Cd(0001) on Bi2O3(010) (bismite structure) | ML-r²SCAN+rVV10 with HSE06 band edges | electron barrier 1.03 eV
RuAl(110) on Sc2Si2O7(110) (thortveitite structure) | ML-r²SCAN+rVV10 with HSE06 band edges | electron barrier 1.99 eV